{"compound": "Na2 O3 Zr1", "space_group": "Fddd, orthorhombic", "method": "ML-r²SCAN", "εs": 13.9}
{"compound": "BaSiAs2", "space_group": "C2/c", "method": "ML-r²SCAN", "εs": 18.0}
{"compound": "Ba2 Cd1 O6 W1", "space_group": "I4/mmm, tetragonal", "method": "ML-r2SCAN and HSE06", "εs": 31.5}
{"compound": "Gd2 Hf2 O7", "space_group": "C2/m, monoclinic", "method": "ML-r2SCANh", "εs": 10.4}
{"compound": "Al4 Cd3 Ga2 Se12", "space_group": "Pc, monoclinic", "method": "ML-r2SCAN and r2SCAN+rVV10", "εs": 9.0}
{"compound": "F4 Li2 Mn1", "space_group": "P4122, tetragonal", "method": "ML-r2SCAN and HSE06", "εs": 6.9}
{"compound": "Al1 H1 O1", "space_group": "Cmmm, orthorhombic", "method": "ML-PBE0", "εs": 7.5}
{"compound": "Li3Co3Ge6O16", "space_group": "P21/c", "method": "ML-r2SCAN+U, with HSE06's ε∞", "εs": 9.2}
{"compound": "Br6 K1 Rb2 U1", "space_group": "C2/m, monoclinic", "method": "ML-r2SCAN+U+rVV10 and HSE06", "εs": 5.84}
{"compound": "Ag1 F1 Se1 Sr1", "space_group": "P4/nmm, tetragonal", "method": "ML-r²SCAN", "εs": 15.4}
{"compound": "Ba1 Mn4 O8", "space_group": "C2/m, monoclinic", "method": "ML-r2SCAN+U and HSE06", "εs": 11.3}
{"compound": "K3SbO4", "space_group": "P2/c", "method": "ML-r²SCAN", "εs": 9.7}
{"compound": "Dy3NbO7", "space_group": "C2221", "method": "ML-r²SCAN", "εs": 27.6}
{"compound": "Ba1 Mo4 O16 Sb2", "space_group": "I-42m, tetragonal", "method": "ML-r2SCAN+U", "εs": 13.1}
{"compound": "O31 Sc12 V6", "space_group": "R3, rhombohedral", "method": "ML-r2SCAN, with HSE06's ε∞", "εs": 33.7}
{"compound": "Co2 Cu1 F9", "space_group": "C2, monoclinic", "method": "ML-r2SCAN+U and HSE06", "εs": 8.2}
{"compound": "Nb1 O4 Y1", "space_group": "C2/c, monoclinic", "method": "ML-HSEsol", "εs": 19.5}
{"compound": "Ge2 N3 Na1", "space_group": "Cmc21, orthorhombic", "method": "ML-r²SCAN", "εs": 9.2}
{"compound": "Ca1 La1 O6 Sc1 Zr1", "space_group": "Pc, monoclinic", "method": "ML-r²SCAN", "εs": 30.9}
{"compound": "TiZn2Fe4SiO12", "space_group": "P-1", "method": "ML-r2SCAN+U, with HSE06's ε∞", "εs": 17.1}
{"compound": "Al1 Fe4 In2 O12 Tm1", "space_group": "Pmc21, orthorhombic", "method": "ML-r²SCAN", "εs": 22.9}
{"compound": "N3 Sr2 W1", "space_group": "P-1, triclinic", "method": "ML-r2SCAN and HSE06", "εs": 13.6}
{"compound": "C37H28O4", "space_group": "I-4", "method": "ML-r2SCAN+rVV10", "εs": 3.62}
{"compound": "Au1 Mo1 O4", "space_group": "P21/c, monoclinic", "method": "ML-r2SCANh", "εs": 10.8}
{"compound": "Cd3 Gd2 Ge3 Na6 O15", "space_group": "P-1, triclinic", "method": "ML-r²SCAN", "εs": 11.0}
{"compound": "Cd7 S2 Te28 Ti1 Y14", "space_group": "I-4, tetragonal", "method": "ML-HSEsol", "εs": 17.1}
{"compound": "Bi2 Ca2 Mg1", "space_group": "Cmc21, orthorhombic", "method": "ML-r²SCAN", "εs": 19.6}
{"compound": "NdCo3O6", "space_group": "P3c1", "method": "ML-r²SCAN", "εs": 13.5}
{"compound": "O5 Si1 Y2", "space_group": "Pnma, orthorhombic", "method": "ML-r²SCAN", "εs": 11.6}
{"compound": "As4 O8 Zn1", "space_group": "Cm, monoclinic", "method": "ML-r2SCAN+U and HSE06", "εs": 9.2}
{"compound": "F6 Mg1 Ni1 Zn1", "space_group": "P-31c, trigonal", "method": "ML-r2SCAN and HSE06", "εs": 5.89}
{"compound": "B5 Bi3 O12", "space_group": "P1, triclinic", "method": "ML-r2SCAN+D4", "εs": 14.3}